Surrogate-model predictions

corundum (alumina), manganese on the aluminum site adjacent to germanium on the aluminum site; ML-estimated hybrid DFT (HSE06); E_b (> 0 is attractive) for Ge_Al⁺ + Mn_Al⁻ → (Ge_Al–Mn_Al)⁰: 0.66 eV
gallium nitride (GaN), yttrium on the gallium site adjacent to copper on the gallium site; surrogate hybrid DFT (HSE06); E_b (> 0 is attractive) for Cu_Ga²⁻ + Y_Ga⁰ → (Cu_Ga–Y_Ga)²⁻: 0.13 eV
3C-silicon carbide (F-43m, no. 216), platinum on the silicon site adjacent to phosphorus on the carbon site; ML-predicted hybrid DFT (HSE06); E_b (> 0 is attractive) for neutral pair from neutral constituents: 2.09 eV
hafnium oxide (HfO2) (Pca21, no. 29), interstitial sodium adjacent to arsenic on the hafnium site; ML-hybrid DFT (HSE06); E_b (> 0 is attractive) for neutral pair from neutral constituents: 3.25 eV